| Formula | Symmetry | System | Method | Remark | Valence band maximum below the vacuum level [eV] |
|---|---|---|---|---|---|
| KSbSe2(112) surface | C2/c | - | ML-DFT-r2SCAN | - | 4.59 |
| AlSi2C2N(010) surface | Cmc21 | - | ML-DFT-r2SCAN | - | 5.38 |
| Cs3La(N3)6 | P-1 | (001) surface | ML-DFT-r2SCAN | - | 5.02 |
| HgCsSb(010) surface | P21 | - | ML-r2SCAN+rVV10 | - | 3.00 |
| Ga2BiO3F3(010) surface | Pca21 | - | ML-DFT-r2SCAN | - | 7.68 |
| Th3Ca2Na2N6(11-20) surface | R-3m | - | ML-DFT-r2SCAN | - | 2.67 |
| HoSBr(001) surface | Pmmn | - | ML-r2SCAN+D4 | 4f levels left out | 7.12 |
| SnBiCsS3(011) surface | P21/m | - | ML-r2SCAN+rVV10 | - | 4.13 |
| NbCrInO7(12-1) surface | P-1 | - | ML-DFT-r2SCAN | - | 7.84 |
| HfCaN2(10-14) surface | R-3m | - | ML-DFT-r2SCAN | - | 3.41 |
| SiPo2O6 | P21/c | (001) surface | ML-DFT-r2SCAN | - | 6.05 |
| AuO(010) surface | Pbca | - | ML-DFT-r2SCAN | - | 5.93 |